Within ML-r²SCAN with HSE06's shift, amorphous Si₀.₅Ti₀.₄₁Zn₀.₀₉O₁.₉₁ (remark: a learned potential made the glass; this method failed a lab check) is found to have a predicted Tauc gap of 4.5 eV.
Within ML-HSE, cubic VBa₆O₈ in Fm3̄m, No. 225 is found to have an electronic permittivity of 3.7.
the In₀.₄₃₇₅Al₀.₃₇₅Ga₀.₁₈₇₅P–In₀.₅₆₂₅Al₀.₄₃₇₅As heterointerface, pseudomorphic on InP₀.₉₃₇₅Sb₀.₀₆₂₅(001) was studied in ML-HSE06 + spin-orbit coupling (remark: this method failed a lab check), where its hole barrier from the first layer into the second equals -0.2 eV.
Within ML-HSE, tetragonal TiCa₃O₅ in P4/mbm, No. 127 is found to have an electronic permittivity of 3.6.
S diffusing interstitially in monoclinic Bi₂Zn₅Cs₂SeS₈ in P2₁, No. 4 (path: the easiest) was studied in ML-r²SCAN+rVV10 on a learned potential's paths, where its migration barrier equals 0.8 eV.
Within ML-HSE, amorphous SiYScOxNy (Si:Y:Sc = 48:41:11, O:N = 85:15) (remark: a learned potential made the glass) is found to have a predicted gap with tail states of 4.7 eV.
Ba2Zr6BBr17 in I4/m was studied in ML-r²SCAN+rVV10, where its predicted band gap equals 1.0 eV.
Within ML-r²SCAN, a tetragonal Al₂Ba₆Dy(102) slab in P4/mmm, No. 123 is found to have a surface energy of 0.4 J/m2.
crystalline Ta₃MoN₄/amorphous ZrO₂ was studied in ML-r²SCAN (remark: a learned potential made the glass), where its unrelaxed work of separation equals 1.4 J/m².
The (11-20) surface of Rb6KO4 in P63mc was studied in ML-r²SCAN+rVV10, where its surface energy equals 0.3 J/m2.
rhombohedral OsTi₁₆Mg₁₅O₄₈ in R3, No. 146 was studied in ML-PBE0, where its predicted band gap equals 3.0 eV.
Within ML-r²SCAN with HSE06's shift, amorphous Ge₀.₃₆Si₀.₀₅Te₀.₃₄Se₀.₂₅ (remark: a learned potential made the glass; this method failed a lab check) is found to have a predicted Tauc gap of 0.7 eV.